ML estimates for materials that may not exist (not simulated directly)

Crystal	Symmetry	Theory	Refractive index at 589 nm (across c)
Rb4Tl3ScO8	R-3m, rhombohedral	ML-r2SCAN shifted to the HSE06 gap	2.28